* Cs2S3 (dicesium trisulfide) (space group Cmc21, no. 36): ML-r2SCAN+rVV10 and r2SCAN wavenumber of the most intense infrared band 353 cm^-1
* CaNi4S8 (space group P3, no. 143): ML-PBEsol+U wavenumber of the most intense infrared band 350 cm^-1
* DyBr2F (space group C2/c, no. 15): ML-r²SCAN wavenumber of the most intense infrared band 378 cm^-1
* Mg4Zn3O7 (space group F-43m, no. 216): ML-r2SCAN+U and HSE06 wavenumber of the most intense infrared band 444 cm^-1
* KBa2BiI2 (space group Cccm, no. 66): ML-r2SCAN+rVV10 and r2SCAN wavenumber of the most intense infrared band 98 cm^-1
* La2TiWO6 (space group P21/c, no. 14): ML-r2SCAN+U and HSE06 wavenumber of the most intense infrared band 383 cm^-1
* CaSnCrO5 (space group C2/c, no. 15): ML-r²SCAN wavenumber of the most intense infrared band 560 cm^-1
* Fr10TlInTe4Se4 (space group C2): ML-r2SCAN+rVV10 and r2SCAN wavenumber of the most intense infrared band 135 cm^-1